Estimated by a model fitted to DFT

hexagonal magnesium(0001)/orthorhombic CsCuO(110) | ML-r²SCAN+rVV10 (remark: this method failed a lab check: work of separation) | work of interfacial separation: 0.2 J/m2
trigonal silver subfluoride (10-10)/cubic calcium sulfide (100) | ML-r²SCAN+rVV10 (remark: this method failed a lab check: work of separation) | work of interfacial separation: 1.2 J/m2
Pmmn RuB2(110) on Pm-3m Pd3Sn(110) | ML-r²SCAN+rVV10 | work of interfacial separation: 3.6 J/m2
cementite-type Cr3C(011)/hexagonal lithium peroxide (11-20) | ML-r²SCAN+rVV10 (remark: this method failed a lab check: work of separation) | work of interfacial separation: 5.9 J/m2
hexagonal BaAg5(10-10)/tetragonal dimolybdenum boride (101) | ML-r²SCAN+rVV10 | work of interfacial separation: 2.6 J/m2
F-43m NiMnSb(100) on Pm-3m YMg(110) | ML-r²SCAN+rVV10 | work of interfacial separation: 2.8 J/m2
P-3m1 HfSe2(0001) on Fdd2 Ag2O3(010) | ML-r²SCAN+rVV10 | work of interfacial separation: 0.6 J/m2
tetragonal NbPd3(001)/tetragonal lithium hydroxide (001) | ML-r²SCAN+rVV10 (remark: this method failed a lab check: work of separation) | work of interfacial separation: 0.7 J/m2